Estimates for ideal, clean interfaces

When P-3m1 Ti2O(0001) on P63mc MoN(10-11) is calculated with surrogate r2SCAN+rVV10, the work of separation is 5.4 J/m².
When P63/mmc Ti3AlC2(0001) on Fm-3m NbN(100) is calculated with surrogate r2SCAN+rVV10, the work of separation is 3.6 J/m².
When the dimolybdenum carbide (010)/AlTi$_{4}$N$_{3}$ (0001) interface is calculated with surrogate r2SCAN+rVV10, the work of separation is 5.1 J/m².
We ran surrogate r2SCAN+rVV10 on C2/m AlNbO4(001) on I4/mmm Sr2TiO4(001) and found that its work of separation is 1 J/m².
We ran surrogate r2SCAN+rVV10 on the VTc (110)/Ta$_{5}$B$_{6}$ (010) interface and found that its work of separation is 6.3 J/m².
We ran surrogate r2SCAN+rVV10 on the nickel germanide (101)/cubic hafnium oxide (110) interface (remark: this method failed a lab check: work of separation) and found that its work of separation is 1.3 J/m².
We ran surrogate r2SCAN+rVV10 on the calcium titanate (010)/iron disulfide (100) interface and found that its work of separation is 0.9 J/m².
We ran surrogate r2SCAN+rVV10 on the Ni$_{2}$In$_{3}$ (0001)/SrAg$_{5}$ (0001) interface and found that its work of separation is 1.9 J/m².
When the aluminum arsenide (111)A/RuAl$_{2}$ (001) interface is calculated with surrogate r2SCAN+rVV10, the work of separation is 1.8 J/m².
When the titanium aluminum carbide 312 (0001)/zirconium dodecaboride (111) interface is calculated with surrogate r2SCAN+rVV10, the work of separation is 8.3 J/m².
When the YPd$_{3}$ (100)/zirconium digermanide (001) interface is calculated with surrogate r2SCAN+rVV10, the work of separation is 3.1 J/m².
We ran surrogate r2SCAN+rVV10 on the lanthanum scandate (001)/rhombohedral barium titanate (11$\bar{2}$0) interface and found that its work of separation is 2.8 J/m².